PbP (I4mm) by ML-DFT-r2SCAN → intrinsic resistivity at 300 K 15 μΩ-cm
CuAg8Se5 (Pna21) by ML-DFT-PBEsol → intrinsic resistivity at 300 K 99 μΩ-cm
IrZn4C3 (P-3) by ML-DFT-r2SCAN → intrinsic resistivity at 300 K 28 μΩ-cm
Ti2SiSnSe2 (P4/nmm) by ML-DFT-PBEsol → intrinsic resistivity at 300 K 26 μΩ-cm
Sr2Au4Ge3Sb (Pm-3m) by ML-DFT-r2SCAN → intrinsic resistivity at 300 K 41 μΩ-cm
Sr3MnAl6Zn6Pt4 (P-4) by ML-DFT-r2SCAN → intrinsic resistivity at 300 K 38 μΩ-cm
Sc13Co2 (P-1) by ML-DFT-PBEsol → intrinsic resistivity at 300 K 195 μΩ-cm
ThMg2Ni9 (R-3m) by ML-PBEsol with spin–orbit coupling → intrinsic resistivity at 300 K 29 μΩ-cm
Sc6Pt5Ge (P2/m) by ML-DFT-r2SCAN → intrinsic resistivity at 300 K 30 μΩ-cm
AcTiGa5Co6Sn3 (Cmmm) by ML-PBEsol with spin–orbit coupling → intrinsic resistivity at 300 K 43 μΩ-cm
Ti5Fe12Ge7Pt (P4/mmm) by ML-DFT-PBEsol → intrinsic resistivity at 300 K 57 μΩ-cm
Na2Cr3Sn5 (Cmc21) by ML-DFT-r2SCAN → intrinsic resistivity at 300 K 134 μΩ-cm